Estimated by a model fitted to DFT

Task: estimate the estimated r2SCAN+rVV10 result for Fm-3m PbSe(100) with a Fm-3m TiC(100) overlayer (remark: this method failed a lab check: work of separation).
Answer: work of separation W_sep 0.81 J m-2

Q: What does estimated r2SCAN+rVV10 give for P3121 Te(10-10) with a P-3m1 SrMg2N2(10-11) overlayer?
A: The work of separation W_sep is 0.59 J m-2.

Task: estimate the estimated r2SCAN+rVV10 result for the ZrSi(111) (FeB structure)–Y(0001) interface (remark: this method has passed no lab check, and failed one on pairs that react).
Answer: work of separation W_sep 2.58 J m-2

Task: estimate the estimated r2SCAN+rVV10 result for R-3c InF3(10-14) with a P63/mmc MnBi(10-10) overlayer (remark: this method failed a lab check: work of separation).
Answer: work of separation W_sep 1.28 J m-2